Approximate values: calculated results with some random noise added.

Within approximate PBE0, the trap level E_t − E_v (-1/-3) for a nitrogen–gallium defect pair (Nᵢ–Ga(Al)) in aluminum nitride comes to about 5.6 eV.
Evaluating the trap level E_t − E_v (+3/+2) for a vacancy–chlorine defect pair (v(C)–Cl(C)) in 4H-silicon carbide (P6₃mc) with approximate r2SCAN meta-GGA gives 0.7 eV.
We consider a gallium–zinc defect pair (Gaᵢ–Zn(Ga)) in gallium nitride (remark: Zn_Ga–Ga_i(+2) has rearranged away from the named sites; Zn_Ga–Ga_i(0) has rearranged away from the named sites), for which the approximate HSE06 hybrid DFT trap level E_t − E_v (+2/0) is 2.9 eV.
For reference, the approximate HSE06 hybrid DFT trap level E_t − E_v (0/-2) for F on O's site next to P on Si's site in Si2N2O (Cmc21) is 4.89 eV.
In the approximate PBE0 description of an indium–calcium defect pair (In(Ga)–Ca(Ga)) in β-gallium oxide, the trap level E_t − E_v (+1/0) is 1.1 eV.
Turning to a carbon interstitial defect (Cᵢ) in silicon, the approximate r2SCAN meta-GGA trap level E_t − E_v (0/-1) amounts to 1.26 eV.
At the approximate r2SCAN meta-GGA level, the trap level E_t − E_v (0/-2) for a boron–boron defect pair (B(Al)–B(Al)) in aluminum nitride (remark: some electrons of B_Al–B_Al(-2) may be the host's own) is 4.57 eV.
